Calculated results with some random noise added

orthorhombic disilicon dinitride oxide (space group Cmc21, no. 36), diffusion of interstitial Cu, neutral, unpaired electrons: 1 by approximate HSE06 → migration energy along [0 0 1] 0.02 eV
hafnium(IV) silicate (space group I41/amd, no. 141), Si_Hf–Si_Hf complex by approximate HSE06 (remark: the host may rearrange around Si_Hf(+2)) → E_bind (energy cost of separating the pair) for Si_Hf^{•} + Si_Hf^{••} ⇌ (Si_Hf-Si_Hf)^{•••} 1.46 eV
alpha-quartz silicon(IV) oxide, Mg_Si–F_O complex by approximate HSE06 (remark: the host may rearrange around F_O–Mg_Si(+2); the host may rearrange around Mg_Si(+1); a lower state of Mg_Si(+1) may be missing) → E_bind (energy cost of separating the pair) for F_O^{•} + Mg_Si^{•} ⇌ (F_O-Mg_Si)^{••} 1.63 eV
CuAu-I ordered InGaAs2, V_In–Te_As complex, compositionally ordered alloy by approximate HSE06 (remark: v_In can rearrange into a lower defect) → E_bind (energy cost of separating the pair) for Fermi level at the conduction band minimum 1.27 eV
anatase titanium(IV) oxide (space group I41/amd, no. 141), diffusion of interstitial Be, +2 charge state by approximate HSE06 → 3D migration barrier 1.03 eV
hexagonal lanthanum(III) oxide, V_O–Hf_La complex by approximate HSE06 → E_bind (energy cost of separating the pair) for Hf_La^{•} + V_O^{•} ⇌ (Hf_La-V_O)^{••} 0.7 eV
zinc blende indium monophosphide, V_In–Sn_In complex by approximate HSE06 (remark: Sn_In–v_In(+1) can rearrange into a lower defect; Sn_In–v_In can rearrange into a lower defect; v_In(0) can rearrange into a lower defect; the host may rearrange around v_In(0); v_In can rearrange into a lower defect) → E_bind (energy cost of separating the pair) for Sn_In^{•} + V_In^{×} ⇌ (Sn_In-V_In)^{•} 0.04 eV
4H-carborundum, F_i–Cl_C complex by approximate HSE06 → (+/2+) level's depth below the conduction band minimum 1.19 eV